compound  symmetry  functional  remark  top optical phonon [cm-1]
Ca2O(SeO4)  C2/m  ML-DFT (r2SCAN)  without LO-TO splitting  924
SrNi6  R-3m  ML-DFT (r2SCAN)  without LO-TO splitting  316
CsAgTe  P4/nmm  ML-DFT (r2SCAN)  without LO-TO splitting  125
Ba6Ca5Y4Bi10  P-3m1  ML-r²SCAN+rVV10  without LO-TO splitting  192
tellurium(VI) oxide  P63/m  ML-r²SCAN+rVV10  without LO-TO splitting  858
Ba3Sr4O7  R-3m  ML-hybrid DFT (HSE06)  without LO-TO splitting  455
CsNa2PuCl6  R3  ML-r²SCAN+rVV10  without LO-TO splitting  264
Na8As2S  C2/m  ML-DFT (r2SCAN)  without LO-TO splitting  267
La3LuO6  P21/c  ML-DFT (r2SCAN)  without LO-TO splitting  590
C6H12BaO14P2  P-1  ML-r²SCAN+rVV10  without LO-TO splitting  3683
NaInSe2  I4/mcm  ML-DFT (r2SCAN)  without LO-TO splitting  235
YAl(BO3)2  R-3  ML-r²SCANh  without LO-TO splitting  1277
BaCa4CoSiN6  P21/c  ML-DFT (r2SCAN)  without LO-TO splitting  840
K2AsOF5  I4mm  ML-DFT (r2SCAN)  without LO-TO splitting  839
Ca4OI6  P63mc  ML-r²SCAN+rVV10  without LO-TO splitting  385
silver indium tungsten oxide  C2/c  ML-hybrid DFT (HSE06)  without LO-TO splitting  941
Co8C3N4  R-3m  ML-DFT (r2SCAN)  without LO-TO splitting  909
CdZnInSbTe2  Pmn21  ML-r²SCAN+rVV10  without LO-TO splitting  197
LaNi3O4  P4/nmm  ML-PBEsol+U  without LO-TO splitting  599
Sc2BeC2  I4/mmm  ML-DFT (r2SCAN)  without LO-TO splitting  1012
Dy2O2(CN2)  P-3m1  ML-DFT (r2SCAN)  without LO-TO splitting  2153
CsSrNbSe4  P21/m  ML-r²SCAN+rVV10  without LO-TO splitting  329
RbNaHgSnTe4  P-1  ML-r²SCAN+rVV10  without LO-TO splitting  205
BaSrCePdO6  I4mm  ML-DFT (r2SCAN)  without LO-TO splitting  693